These calculated values have been blurred a little, so none is exact

{"formula": "ferroelectric orthorhombic HfO2", "case": "first-neighbour pair formed by a single Al atom replacing Hf and Si at a site normally held by Hf", "xc": "approximate HSE06", "charge-conserving binding energy for Al_Hf(-1) + Si_Hf(-2) → Al_Hf–Si_Hf(-3) [eV]": 0.69}
{"formula": "theta-Al2O3", "sg": "C2/m", "case": "Mg on Al's site next to a vacancy of O", "xc": "approximate HSE06", "transition level above valence band (+1/-1) [eV]": 3.43}
{"formula": "SiO2", "sg": "P3221", "case": "Ag in interstitial configuration carrying total charge +1, α-quartz", "xc": "approximate HSE06", "migration energy (along [0 0 1]) [eV]": 0.82}